Estimated by a model fitted to DFT

Formula, Functional, Ideal work of separation (W_sep) [J m⁻²]
cubic ScAl3 (100)/cubic LaPb3 (110) interface, ML-predicted r²SCAN+rVV10, 1.58